# A fitted model's guesses (not simulated directly)

Formula, Space group, System, Functional, Result
Rb3TaPo3Se, No. 2, -, ML-r2SCAN, r2SCAN-BTE orientationally averaged lattice thermal conductivity at 300 K in the isotopically pure limit 0.252 W/mK
YAlGeO5, No. 55, -, ML-r2SCAN, r2SCAN-BTE orientationally averaged lattice thermal conductivity at 300 K in the isotopically pure limit 11.4 W/mK
Bi2InAlSeS3, P1, -, ML-r2SCAN, r2SCAN-BTE orientationally averaged lattice thermal conductivity at 300 K in the isotopically pure limit 1.24 W/mK
LiSO3Cl, C2/m, at 300 K, ML-r2SCAN, isotopically pure κph 1.38 W/mK
AsAlTe, No. 62, at 300 K, ML-r²SCAN+rVV10, isotopically pure κph 8.6 W/mK
ZnIn7W12O48, No. 1, at 300 K, ML-r2SCAN, isotopically pure κph 1.76 W/mK
RaTiMoO6, No. 63, at 300 K, ML-r2SCAN, isotopically pure κph 2.03 W/mK
K2ZrCo2O6, Cmcm, temperature: 300, ML-r2SCAN, r2SCAN-BTE orientationally averaged lattice thermal conductivity at 300 K in the isotopically pure limit 9.3 W/mK
YO(OH), Pmn21, at 300 K, ML-r2SCAN, isotopically pure κph 10.3 W/mK
chromium trifluoride, No. 62, at 300 K, ML-r²SCAN+U, isotopically pure κph 13.4 W/mK
Sr2Ho3TmTe8, No. 10, -, ML-r2SCAN, r2SCAN-BTE orientationally averaged lattice thermal conductivity at 300 K in the isotopically pure limit 2.39 W/mK
BaPtOS2, No. 19, at 300 K, ML-r2SCAN, isotopically pure κph 2.74 W/mK
Li2SnHgCO6, R-3c, -, ML-r2SCAN, r2SCAN-BTE orientationally averaged lattice thermal conductivity at 300 K in the isotopically pure limit 2.96 W/mK
Pb3P4O9, No. 160, temperature: 300, ML-r2SCAN, r2SCAN-BTE orientationally averaged lattice thermal conductivity at 300 K in the isotopically pure limit 0.82 W/mK
HfSnTe2Se, No. 11, temperature: 300, ML-r²SCAN+rVV10, r2SCAN-BTE orientationally averaged lattice thermal conductivity at 300 K in the isotopically pure limit 1.67 W/mK
Ba4SiBr4, No. 12, -, ML-r2SCAN, r2SCAN-BTE orientationally averaged lattice thermal conductivity at 300 K in the isotopically pure limit 1.06 W/mK
lithium cuprate, No. 71, at 300 K, ML-r2SCAN, isotopically pure κph 24.6 W/mK
TaNb2AsO8, Cm, -, ML-r2SCAN, r2SCAN-BTE orientationally averaged lattice thermal conductivity at 300 K in the isotopically pure limit 4.1 W/mK
MgHgZn2S4, No. 121, -, ML-r²SCAN+rVV10, r2SCAN-BTE orientationally averaged lattice thermal conductivity at 300 K in the isotopically pure limit 3.7 W/mK
FePb4Se5, I4/m, temperature: 300, ML-r²SCAN+rVV10, r2SCAN-BTE orientationally averaged lattice thermal conductivity at 300 K in the isotopically pure limit 0.91 W/mK
Mg4HfN4, No. 2, -, ML-r2SCAN, r2SCAN-BTE orientationally averaged lattice thermal conductivity at 300 K in the isotopically pure limit 7.9 W/mK
KAsP2O7, C2/c, at 300 K, ML-r2SCAN, isotopically pure κph 1.12 W/mK
russellite BWO, -, at 300 K, ML-r2SCAN, isotopically pure κph 1.95 W/mK
CuAuGaAlTe4, No. 42, temperature: 300, ML-r2SCAN, r2SCAN-BTE orientationally averaged lattice thermal conductivity at 300 K in the isotopically pure limit 1.37 W/mK
BiZnAlS4, No. 126, at 300 K, ML-r²SCAN+rVV10, isotopically pure κph 3.23 W/mK
SrSnB2S6, No. 148, at 300 K, ML-r²SCAN+rVV10, isotopically pure κph 2.02 W/mK
LaBiMg6O9, No. 185, -, ML-r2SCAN, r2SCAN-BTE orientationally averaged lattice thermal conductivity at 300 K in the isotopically pure limit 4.2 W/mK
Pb2TmSbO6, C2/m, -, ML-r2SCAN, r2SCAN-BTE orientationally averaged lattice thermal conductivity at 300 K in the isotopically pure limit 1.36 W/mK
Au2ZnO4, No. 141, at 300 K, ML-r2SCAN, isotopically pure κph 14.8 W/mK
Ca3TiO4At2, No. 62, at 300 K, ML-r2SCAN, isotopically pure κph 1.45 W/mK
MgAu6O4N4, C2/c, temperature: 300, ML-r2SCAN, r2SCAN-BTE orientationally averaged lattice thermal conductivity at 300 K in the isotopically pure limit 6.2 W/mK
Sr4Te3S, No. 13, -, ML-r2SCAN, r2SCAN-BTE orientationally averaged lattice thermal conductivity at 300 K in the isotopically pure limit 3.9 W/mK